ML-r2SCAN meta-GGA predicts that FrPb₂₆Se₂₆F (Fm3̄m) has a shear modulus of 25 GPa.